Compound; Symmetry; Case; Functional; Result
HgBeSe2; I-42d; at 300 K; ML-DFT-r2SCAN; k_L (no isotope scattering) 1.47 W/m-K
SnZnSe3; C2221, #20; absolute temperature 300 K; ML-r²SCAN+rVV10; k_L (no isotope scattering) 3.9 W/m-K
Th2MgO5; Cmcm, #63; absolute temperature 300 K; ML-DFT-r2SCAN; k_L (no isotope scattering) 5.3 W/m-K
KMo2P3O12; C2, #5; absolute temperature 300 K; ML-r²SCAN+U+rVV10; k_L (no isotope scattering) 1.38 W/m-K
BiGeBO5; P31, #144; absolute temperature 300 K; ML-DFT-r2SCAN; k_L (no isotope scattering) 2.09 W/m-K
MgZnOSe; P63mc; at 300 K; ML-DFT-r2SCAN; k_L (no isotope scattering) 14.4 W/m-K
V2NaRb2KO7; C2/c, #15; temperature: 300; ML-DFT-r2SCAN; directionally averaged lattice thermal conductivity κ_l at 300 K for a monoisotopic composition (Peierls–Boltzmann equation, r2SCAN) 0.77 W/m-K
SnAgGeO5; C2/c, #15; temperature: 300; ML-DFT-r2SCAN; directionally averaged lattice thermal conductivity κ_l at 300 K for a monoisotopic composition (Peierls–Boltzmann equation, r2SCAN) 4.3 W/m-K